Surrogate-model predictions

* β-gallium oxide, Ca on the Ga site adjacent to a vanadium interstitial defect: surrogate HSE06 E<sub>bind</sub> (Ca<sub>Ga</sub><sup>-1</sup> + vanadium<sub>i</sub><sup>+3</sup> ⇌ (Ca<sub>Ga</sub>-vanadium<sub>i</sub>)<sup>+2</sup>, energy cost of separating the pair) 1.46 eV
* 4H-SiC [P63mc], Sc on Si's site next to W on Si's site: ML-estimated HSE06 complex binding energy, Sc_Si(-1) + W_Si(+1) → Sc_Si–W_Si(0) 0.72 eV
* polar orthorhombic HfO2, nearest-neighbor pair of a Sc_Hf substitution and N substituting for O: ML-estimated HSE06 binding energy of the complex formed via N_O(+1) + Sc_Hf(-1) → N_O–Sc_Hf(0) 0.36 eV
* monoclinic ZrO2, Sc on Zr's site next to interstitial O: surrogate HSE06 stabilization energy of the pair in Sc_Zr(-1) + O_i(+1) → Sc_Zr–O_i(0) 0.54 eV
* α-Al2O3, single Ti atom replacing Al and Fe substituting for Al side by side: ML-HSE06 pair binding energy for a Fermi level at the valence band's top -0.89 eV
* crystalline InGaZnO4, with Ga and Zn ordered in rows, Ge_In-Y_Zn pair: ML-predicted HSE06 binding energy of the complex formed via Ge_In(+1) + Y_Zn(+1) → Ge_In–Y_Zn(+2) -0.15 eV
* bixbyite Y2O3, Ca-on-Y substitution and P on the Y sublattice on neighbouring sites: ML-estimated HSE06 pair binding energy (Ca_Y(0) + P_Y(+2) → Ca_Y–P_Y(+2)) 0.68 eV
* alpha-quartz SiO2, Zr-on-Si substitution next to a vanadium interstitial defect: surrogate DFT-HSE06 binding energy of the complex (neutral pair from neutral constituents, positive means attraction) 0.67 eV
* HfZrO4 [Pc], vacancy of Hf next to interstitial Co, an ordered alloy: estimated HSE06 energy lowering upon pairing, v_Hf(-4) + Co_i(+2) → v_Hf–Co_i(-2) 3.49 eV
* wurtzite GaN, complex of B at a Ga site and a Cu atom at an interstitial site: ML-HSE06 pair binding energy (B_Ga(0) + Cu_i(+2) → B_Ga–Cu_i(+2)) 0.99 eV
* wurtzite AlN, As occupying one N site and Zr occupying one Al site side by side: ML-HSE06 neutral-state association energy 0.41 eV
* α-Ge, F on Ge's site next to interstitial Cr: ML-estimated HSE06 binding energy of the +1 complex 1.82 eV